Approximate values: calculated results with some random noise added.

For C on O's site next to Y on Al's site in α-Al2O3 (R-3c), approximate hybrid DFT (HSE06) gives the pairing energy (isolated defects minus complex) for neutral defects as 0.81 eV.
Checked the approximate hybrid DFT (HSE06) pairing energy (isolated defects minus complex) for neutral defects for a complex of titanium incorporated on the hafnium sublattice and indium incorporated on the hafnium sublattice in m-hafnium(IV) oxide and got about -0.1 eV.
If you need the pairing energy (isolated defects minus complex) for neutral defects for As on Ge's site next to Sb on Ge's site in rutile GeO2 (P42/mnm), approximate hybrid DFT (HSE06) gives about 0.66 eV.
Our approximate hybrid DFT (HSE06) estimate of the pairing energy (isolated defects minus complex) for neutral defects for a complex of zirconium incorporated on the scandium sublattice and zirconium incorporated on the scandium sublattice in C-type scandium sesquioxide is about 1.25 eV.
The approximate hybrid DFT (HSE06) result for the pairing energy (isolated defects minus complex) for neutral defects of a complex of a sodium interstitial defect and carbon incorporated on the silicon sublattice in low quartz (silicon(IV) oxide) (remark: C_Si–Na_i can rearrange into a lower defect) is 2.10 eV.
